Surrogate-model predictions

When Co(0001) (P6₃/mmc)/Mg₂NF(100) (I4₁/amd) is calculated with surrogate r²SCAN+rVV10 (remark: this method failed a lab check: work of separation), the ideal work of separation is 1.55 J/m2.
We ran surrogate r²SCAN+rVV10 on C2/m NbAs2(001) on Pbcn FeAl3Si2(110) and found that its ideal work of separation is 2.86 J/m2.
When NiAl(110) deposited on YVO₄(100) (zircon structure) is calculated with surrogate r²SCAN+rVV10 (remark: this method failed a lab check: a work of adhesion's change between two substrates), the ideal work of separation is 0.75 J/m2.
When ZrTe₅(010) (Cmcm)/KCuO₂(010) (Cmcm) is calculated with surrogate r²SCAN+rVV10 (remark: this method failed a lab check: work of separation), the ideal work of separation is 0.19 J/m2.
We ran surrogate r²SCAN+rVV10 on P63/mmc Ru(10-10) on Fd-3m ZnCr2O4(100) (remark: this method failed a lab check: work of separation) and found that its ideal work of separation is 2.38 J/m2.
When Hf(101̄0) (P6₃/mmc)/Ti₂GaN(101̄0) (P6₃/mmc) is calculated with surrogate r²SCAN+rVV10, the ideal work of separation is 2.78 J/m2.
We ran surrogate r²SCAN+rVV10 on TiGa₃(101) (I4/mmm)/Pt₂Ge₃(100) (Pnma) and found that its ideal work of separation is 2.87 J/m2.
We ran surrogate r²SCAN+rVV10 on Ag(100) (Fm3̄m)/TbTe(100) (Fm3̄m) and found that its ideal work of separation is 1.23 J/m2.